At the ML-r2SCAN+U level, a (001) slab of monoclinic MnFeSi2O6 (C2/c, no. 15) (from the bulk band edges) shows a valence band maximum below the vacuum level of 5.54 eV.

At the ML-r2SCAN+rVV10 with HSE06 band edges level, ilmenite-type CaSnO3(0001)/CaMg2Sb2(0001) shows a hole barrier from CaSnO3 into CaMg2Sb2 of -4.59 eV.

According to ML-r2SCAN, triclinic AlTi7N10 (P1, no. 1) has a shear modulus μ of 155 GPa.

According to ML-r2SCAN, TlIn3Ga4N8 (P-4) (at 300 K) has a phonon thermal conductivity of the isotopically pure crystal of 38 W m-1 K-1.

According to ML-r2SCAN, tetragonal MnPd14Al (P4/mmm, no. 123) has a plasma frequency ωp of 4.67 eV.

At the ML model of a dielectric-dependent hybrid + SOC level, the interface of KTaO3 with KNb0.75Ta0.25O3 on a (001) KTaO3 substrate (remark: this method failed a lab check) shows a hole barrier from KTaO3 into KTa0.25Nb0.75O3 of -0.16 eV.

At the ML-r2SCAN+rVV10 with HSE06 band edges level, BeS(110)/hexagonal ZnS(10-10) [4H polytype] shows a hole barrier from BeS into ZnS of -0.42 eV.

At the ML-r2SCAN+U level, the Cr_Ge + Ge_Cr antisite pair in orthorhombic Cr2GeO4 (Fddd, no. 70) (charge: 0) shows a formation energy of a close antisite pair of 3.04 eV.

At the ML-r2SCAN level, RaV2O3(PO4)2 (R-3c) shows a lattice contribution to the thermal conductivity at 300 K (directional average, single isotope per element, r2SCAN + BTE) of 1.77 W m-1 K-1.

According to ML-r2SCAN, orthorhombic Ti4V2InFe15Ge10 (Cmm2, no. 35) has a bulk modulus B0 of 139 GPa.

According to ML-r2SCAN, monoclinic Lu4WSO12 (P2/c, no. 13) has an electronic dielectric constant of 4.09.

At the ML-r2SCAN level, a (21-31) slab of rhombohedral Hf3N4 (hafnium(IV) nitride) (R3m, no. 160) (from the bulk band edges) shows a valence band maximum below the vacuum level of 4.84 eV.